Approximate values: calculated results with some random noise added.

For the In2Se3-down/In2Se3-up vdW heterojunction (remark: unreliable, as it has next to no gap; this method failed a lab check: barrier for holes), the valence-band offset (In<sub>2</sub>Se<sub>3</sub>-up minus In<sub>2</sub>Se<sub>3</sub>-down) at the approximate r²SCAN+rVV10 with HSE06 band edges level of theory is -1.29 eV.
For a system consisting of N at the O position adjacent to P at the Ge position in α-quartz GeO<sub>2</sub>, the approximate r²SCAN E<sub>b</sub> for (N<sub>O</sub>-P<sub>Ge</sub>)<sup>+</sup> from N<sub>O</sub><sup>0</sup> + P<sub>Ge</sub><sup>+</sup> (energy released on pairing) is about 0.06 eV.
[approximate r²SCAN+rVV10 with HSE06 band edges] The valence-band offset (BiClTe minus HfS<sub>2</sub>) for the HfS<sub>2</sub>/BiClTe vdW heterojunction (remark: this method failed a lab check: barrier for holes) is about 0.9 eV.
With exchange and correlation described by approximate HSE06, the E<sub>b</sub> for neutral defects (energy released on pairing) for Be on Al's site next to Si on Al's site in zinc-blende AlAs (F-43m) is 2.38 eV.
